Machine-learning estimates for materials that may not exist:

* Ta₂Ba₂O₇ (Cmc2₁): ML-r2SCAN shifted to the HSE06 gap threshold energy for direct absorption of 1 per micrometer 4.94 eV
* Li2Cd3Cu4Si3Se12 (I-42m): ML-r2SCAN polaron binding energy for electrons 10 meV
* orthorhombic RbO(011) on top of rhombohedral MgTiO₃(01-12), fit 2: ML-r2SCAN+rVV10 with HSE06 band edges conduction band offset (RbO relative to MgTiO₃) 1.83 eV
* Ga₄BaO₇ (C2/c): ML-r2SCAN IR intensity of the most intense mode 1102 km/mol
* AlHf₂BSe₆ (C2/m): ML-r2SCAN+rVV10 phonon free energy Fph(50 K) 36.4 meV per atom
* SnGe₄Si₃ (Amm2): ML-r2SCAN+SOC conduction-band spin-splitting coefficient α 0.0957 eV Å
* CsTl7Cu4F24 (Cmmm): ML-r2SCAN+U highest Γ-point LO phonon wavenumber 533 1/cm
* Cu₄IrFe₃Sr₄ (Pm): ML-r2SCAN+rVV10 volume 21.8 Å^3/atom